Machine-learning estimates, not calculations

At the ML-estimated r²SCAN+rVV10 level, Pt3Ge (101)/ZrMo2 (111) shows a W_sep of 5.4 J/m².
According to ML-estimated r²SCAN+rVV10, Ti3Al (0001)/hexagonal Co (0001) has a W_sep of 4.78 J/m².
According to ML-estimated r²SCAN+rVV10, Ti3AlC2 (0001)/ZnO2H2 (001) (remark: this method failed a lab check: work of separation) has a W_sep of 2.97 J/m².
According to ML-estimated r²SCAN+rVV10, HfSe3 (001)/Mg2Sn (110) has a W_sep of 0.73 J/m².
At the ML-estimated r²SCAN+rVV10 level, C (001) (diamond type) covered by Co (0001) (remark: this method failed its lab check) shows a W_sep of 3.61 J/m².
According to ML-estimated r²SCAN+rVV10, P4/mbm Nb3Si2(111) on I-42d AgAlTe2(110) (remark: this method failed a lab check: work of separation) has a W_sep of 2.09 J/m².
At the ML-estimated r²SCAN+rVV10 level, Fm-3m Th(100) on Pm-3m YMg(110) shows a W_sep of 1.91 J/m².
According to ML-estimated r²SCAN+rVV10, LiZn (100)/SrPd5 (10-10) has a W_sep of 3.19 J/m².
According to ML-estimated r²SCAN+rVV10, ZrTe (10-11)/ZnTe (110) (remark: this method failed a lab check: work of separation) has a W_sep of 1.32 J/m².
According to ML-estimated r²SCAN+rVV10, Fm-3m KBr(110) on Pbcn AlTaO4(010) has a W_sep of 0.53 J/m².
At the ML-estimated r²SCAN+rVV10 level, Yb (100)/BaNb4O6 (001) shows a W_sep of 1.88 J/m².
According to ML-estimated r²SCAN+rVV10, MnPd (001)/Nb5Te4 (110) has a W_sep of 1.7 J/m².